1. Ca2(CO3)2(C2O4)·2H2O (space group Cmcm), (010) surface, from the bulk band edges: ML-HSE06 hybrid DFT VBM depth below vacuum 8.6 eV
2. Sr2Li2ZrS5 (space group C2/m), (31-1) surface, from the bulk band edges: ML-HSE06 hybrid DFT VBM depth below vacuum 5.4 eV
3. monoclinic SrBON (space group P2₁/c), (1 0 2̄) surface plane, from the bulk band edges: ML-r2SCAN meta-GGA VBM depth below vacuum 4.6 eV
4. PbSe (space group Fm-3m), (210) surface, from the bulk band edges: ML-HSE06 hybrid DFT VBM depth below vacuum 4.6 eV
5. monoclinic SrY₃HfN₅ (space group P2/m), (0 0 1) surface plane, from the bulk band edges: ML-HSE06 hybrid DFT VBM depth below vacuum 1.9 eV
6. triclinic Na₅Li₂Al₄AgCl₁₂F₈ (space group P1̄), (1 0 0) surface plane, from the bulk band edges: ML-r2SCAN meta-GGA VBM depth below vacuum 6.6 eV
7. orthorhombic Ca₃SnTe₄ (space group Cmcm), (1 3 0) surface plane, from the bulk band edges: ML-HSE06 hybrid DFT VBM depth below vacuum 4.1 eV
8. triclinic CaV₂(P₂O₇)₂ (space group P1̄), (0 1 1̄) surface plane, from the bulk band edges: ML-r2SCAN+U VBM depth below vacuum 6.4 eV
9. CaB2S4 (space group R3c), (11-20) surface, from the bulk band edges: ML-HSE06 hybrid DFT VBM depth below vacuum 6.8 eV
10. rhombohedral BaNb₂O₃(SbO₄)₂ (space group R3̄c), (123̄2) surface plane, from the bulk band edges: ML-HSE06 hybrid DFT VBM depth below vacuum 8.6 eV
11. LiSr2ReN4 (space group P21/m), (10-2) surface, from the bulk band edges: ML-r2SCAN meta-GGA VBM depth below vacuum 3.1 eV
12. orthorhombic SnSe (space group Cmcm), (1 1 1) surface plane, from the bulk band edges: ML-r2SCAN+rVV10 VBM depth below vacuum 4.6 eV
13. AgCd2AlTe4 (space group I-42m), (101) surface, from the bulk band edges: ML-HSE06 hybrid DFT VBM depth below vacuum 5.7 eV
14. Zn2V2O7 (space group P-1), (001) surface, from the bulk band edges: ML-HSE06 hybrid DFT VBM depth below vacuum 8.2 eV
15. monoclinic Mn₄OF₈ (space group Cc), (0 1 0) surface plane, from the bulk band edges: ML-r2SCAN+U VBM depth below vacuum 6.5 eV
16. HgW2Se2S2 (space group Pm), (010) surface, from the bulk band edges: ML-HSE06 hybrid DFT VBM depth below vacuum 5.3 eV
17. NaZnInF4 (space group P21/m), (001) surface, from the bulk band edges: ML-HSE06 hybrid DFT VBM depth below vacuum 5.6 eV
18. monoclinic Y₂GaCrO₆ (space group P2₁/c), (1 0 1̄) surface plane, from the bulk band edges: ML-r2SCAN+U VBM depth below vacuum 5.6 eV
19. triclinic C₂H₇GdO₈Se (space group P1̄), (0 1 2) surface plane, from the bulk band edges: ML-r2SCAN+rVV10 VBM depth below vacuum 7.4 eV
20. tetragonal CaMgSn₂O₆ (space group P4/mmm), (2 2 1) surface plane, from the bulk band edges: ML-HSE06 hybrid DFT VBM depth below vacuum 7.3 eV
21. monoclinic Y₂InCrS₆ (space group P2₁/c), (0 1 0) surface plane, from the bulk band edges: ML-r2SCAN meta-GGA VBM depth below vacuum 6.2 eV
22. orthorhombic RaHgMn₂O₆ (space group Pmc2₁), (1 1 0) surface plane, from the bulk band edges: ML-r2SCAN+U VBM depth below vacuum 5.3 eV
23. tetragonal RbSnBi (space group I4̄2d), (1 1 0) surface plane, from the bulk band edges: ML-HSE06 hybrid DFT VBM depth below vacuum 3.5 eV
24. trigonal Ge₅BiRuS₇ (space group P3), (101̄1) surface plane, from the bulk band edges: ML-r2SCAN meta-GGA VBM depth below vacuum 5.2 eV